# Surrogate-model predictions for materials that may not exist

compound & symmetry & system & functional & remark & result \\
\hline
ScAu6In & C2/m & (100) surface & ML-RPBE & - & RPBE E$_{ad}$(CO) -0.35 eV \\
Cs3Sb2AlTe6 & I4/mcm & (110) surface & ML-r2SCAN+rVV10 & - & γ$_{surf}$ 0.25 J m-2 \\
PON & I212121 & (100) surface & ML-r2SCAN+rVV10 & - & ionization potential 8.88 eV \\
Zr$_4$CuSnB$_2$ & No. 187 & - & ML-DFT-r2SCAN & - & plasma frequency 3.40 eV \\
ZnIn2SnSb4 & I-42m & (110) surface & ML-r2SCAN+rVV10 & - & γ$_{surf}$ 0.60 J m-2 \\
Rh$_2$CdSn & No. 225 & - & ML-DFT-r2SCAN & - & bulk modulus 173 GPa \\
Bi$_{0.64}$Al$_{0.29}$Si$_{0.07}$O$_{1.53}$ glass & - & - & ML-r2SCAN+rVV10 & a learned potential made the glass & density (d) 7.02 g/cm^3 \\
Sc$_5$Sn$_3$/zinc oxide (0001) contact & - & - & ML-r2SCAN with HSE06 band edges & this method failed a lab check & Φ$_{Bn}$ -0.53 eV \\